Output of a DFT surrogate

compound, space group, method, remark, highest phonon wavenumber at q = 0 (without LO–TO splitting) [cm⁻¹]
Ni1 O6 Pd1 Y2, #12, ML-r2SCAN meta-GGA, without LO-TO splitting, 632
Ca4 O9 Ta2, #165, ML-r2SCAN meta-GGA, without LO-TO splitting, 775
Hf1 La1 Nb1 O5, #84, ML-r²SCANh, without LO-TO splitting, 775
Ag1 O14 P4 Ru2, #2, ML-r2SCAN meta-GGA, without LO-TO splitting, 1182
Ag3 Cr4 Rh1 S14 Sb3, #194, ML-r2SCAN meta-GGA, without LO-TO splitting, 381
Cr2 Ge1 O8 Te1, #65, ML-r²SCAN+U, without LO-TO splitting, 813
O11 Sn6, #1, ML-r²SCAN+U, without LO-TO splitting, 752
Au2SiTe3, Pm-3n, ML-r²SCAN+rVV10, without LO-TO splitting, 338
Al2 Ca1 O8 Si2, #2, ML-r2SCAN meta-GGA, without LO-TO splitting, 1117
Li6Mg2GaGe3P7, P21/c, ML-r2SCAN meta-GGA, without LO-TO splitting, 437
RbErHgTe3, Cmcm, ML-r2SCAN meta-GGA, without LO-TO splitting, 152
Au1 Ba3 H3 S7 Sn1, #2, ML-r2SCAN meta-GGA, without LO-TO splitting, 2480
Cd1 Nd1 O1 P1, #129, ML-r2SCAN meta-GGA, without LO-TO splitting, 472
Mo16 O64 Sn1 Zr7, #12, ML-r2SCAN meta-GGA, without LO-TO splitting, 1036
CuCdF6, P21/c, ML-r2SCAN meta-GGA, without LO-TO splitting, 600
RbF·H2O, C2/m, ML-r2SCAN meta-GGA, without LO-TO splitting, 3569